Neural-network predictions for real and hypothetical materials

We ran ML-DFT (r2SCAN) on Cu3RhSi4Y2 (space group No. 47) and found that its vF,rms is 5.77 ×10⁵ m/s.
We ran ML-DFT (r2SCAN) on AlB5GaHf4Re2 (space group No. 187) and found that its vF,rms is 4.52 ×10⁵ m/s.
When LaOsGa3 (space group I4mm) is calculated with ML-DFT (r2SCAN), the vF,rms is 4.68 ×10⁵ m/s.
When Al2CaPt (space group No. 63) is calculated with ML-DFT (r2SCAN), the vF,rms is 6.46 ×10⁵ m/s.
When Ag9CaZn3 (space group No. 12) is calculated with ML-DFT (r2SCAN), the vF,rms is 9.2 ×10⁵ m/s.
We ran ML-DFT (r2SCAN) on La3Mg2Y8Zn3 (space group No. 212) and found that its vF,rms is 1.64 ×10⁵ m/s.
When Ag10La3Sr3 (space group No. 160) is calculated with ML-DFT (r2SCAN), the vF,rms is 3.06 ×10⁵ m/s.
When As3Lu3MgTe (space group No. 129) is calculated with ML-r2SCAN+rVV10, the vF,rms is 6.23 ×10⁵ m/s.
We ran ML-DFT (r2SCAN) on Fe3PdTa2 (space group No. 194) and found that its vF,rms is 1.67 ×10⁵ m/s.
When BaP2Pd4 (space group No. 136) is calculated with ML-DFT (r2SCAN), the vF,rms is 3.64 ×10⁵ m/s.
When Ir3Zn3Ge2 (space group Cmcm) is calculated with ML-DFT (r2SCAN), the vF,rms is 5.25 ×10⁵ m/s.
When NiZn3Pt (space group Cmcm) is calculated with ML-DFT (r2SCAN), the vF,rms is 7.62 ×10⁵ m/s.
We ran ML-DFT (r2SCAN) on AuMn3 (space group No. 217) and found that its vF,rms is 2.96 ×10⁵ m/s.
When AlCuFe14 (space group No. 65) is calculated with ML-DFT (r2SCAN), the vF,rms is 4.53 ×10⁵ m/s.
When B8Cr4Hf3Nb2 (space group No. 62) is calculated with ML-DFT (r2SCAN), the vF,rms is 2.08 ×10⁵ m/s.
We ran ML-DFT (r2SCAN) on LiZn (space group No. 187) and found that its vF,rms is 10.8 ×10⁵ m/s.